Rough figures, taken from calculations and perturbed at random

HfZrO4 (Pc), Si on Hf's site next to interstitial H, an ordered alloy by approximate DFT-HSE06 -> association energy for (Si_Hf–Hᵢ)′ from Si_Hf× + Hᵢ′ (> 0 is attractive) 1.65 eV